Output of a DFT surrogate for known or invented materials

compound; space group; method; remark; result
Fe2SbTe2 (2L); -; ML-r2SCAN+rVV10; this method failed a lab check; interfacial work of separation 0.382 J m⁻²
Ta3SiTe6; Pnma; ML-DFT-r2SCAN; -; average linear thermal expansivity at T = 300 K 12.1 ppm/K